Surrogate-model predictions

Formula	Space group	Case	Method	Result
bixbyite In2O3	-	P on the In site next to a Zn_In substitution	ML-predicted HSE06	binding energy (positive if they attract) (P_In(+2) + Zn_In(-1) → P_In–Zn_In(+1)) 1.11 eV
wurtzite BeO	P63mc	single Ga atom replacing Be with the C-on-O substitution as its nearest neighbour	surrogate HSE06	reaction energy gain for C_O(+1) + Ga_Be(+1) → C_O–Ga_Be(+2) 0.11 eV
cubic diamond (C)	-	Te_C-V_C pair	ML-predicted HSE06	energy released by the reaction Te_C(+2) + v_C(-1) → Te_C–v_C(+1) 9.45 eV
h-BN	P63/mmc	Ag substituting for B paired with Sn at a B site	estimated HSE06	binding energy (positive if they attract) (Fermi level at mid-gap) 2 eV
wurtzite AlN	-	O_N-Li_i pair	ML-HSE06	binding energy (positive if they attract) (Fermi level at the valence band's top) -0.7 eV
wurtzite ZnO	-	first-neighbour pair formed by one Na atom in an interstitial position and F at a site normally held by O	estimated HSE06	E_B (neutral) -0.53 eV
α-quartz SiO2	-	Hf on Si's site next to Sb on Si's site	ML-predicted HSE06	binding energy, neutral complex from neutral partners 0.18 eV
monoclinic HfO2	-	vacancy of Hf next to interstitial Na	ML-HSE06	binding energy (positive if they attract) (v_Hf(-1) + Na_i(+1) → v_Hf–Na_i(0)) 2.39 eV
orthorhombic Si2N2O	-	Hf on Si's site next to Se on N's site	ML-predicted HSE06	charge-conserving binding energy for Hf_Si(-2) + Se_N(-1) → Hf_Si–Se_N(-3) 0.02 eV
cubic BAs	F-43m	P on As's site next to Sn on B's site	ML-predicted HSE06	binding energy of the complex formed via P_As(0) + Sn_B(+1) + e⁻ → P_As–Sn_B(0) 0.22 eV
alpha-Al2O3	R-3c	Cl on O's site next to Li on Al's site	surrogate HSE06	binding energy (positive if they attract) (Fermi level at the valence band's top) 1.18 eV
HfZrO4	Pc	vacancy on the Zr sublattice next to Sr occupying one Hf site, an ordered alloy	surrogate HSE06	defect-pair binding energy for Sr_Hf(-2) + v_Zr(-2) → Sr_Hf–v_Zr(-4) 0.48 eV
InGaZnO4	P2/m	substitutional Zn on the Ga site with Be occupying one Ga site as its nearest neighbour, an ordered alloy	estimated HSE06	binding energy of the +1 complex 0.51 eV
beta-Ga2O3	C2/m	Be on Ga's site next to Sr on Ga's site	ML-estimated HSE06	pair binding energy at total charge 0 1.29 eV
zinc-blende AlAs	-	Ag on Al's site next to Ca on Al's site	ML-estimated HSE06	complex binding energy with E_F at mid-gap -0.15 eV
hexagonal La2O3	-	Be_La-Y_La pair	ML-predicted HSE06	binding energy (attraction positive) for Be_La(-2) + Y_La(-1) → Be_La–Y_La(-3) 0.2 eV